Estimates, from a fitted model

Table. ML-estimated direct gap [electron-volts].
Cs₂AgBiI₄.₄₈Br₁.₅₂: 2.06
Ga₁.₃₆Fe₀.₆₄O₃: 3.26
Ge₀.₉Sn₀.₁S: 1.54
GeS₀.₁Se₀.₉: 1.24
Ni₄O₃: 2.32
GeO: 3.17
Cs₂AgBiBr₁.₀₆I₄.₉₄: 2.06
In₂NiO₄: 2.60
Cd₄LiP₃: 0.96
NiGdEuSe₃ (Cmcm): 1.27
Li₂Rb₂SiO₄: 5.94
Ta0.15Hf0.5N0.5O1.85: 3.53
Sb₀.₉In₀.₁S: 1.15
Sr₄F₆O: 9.11
AuNaBr₄ (P2₁/c): 2.07
BiAgTl₂Br₆: 2.48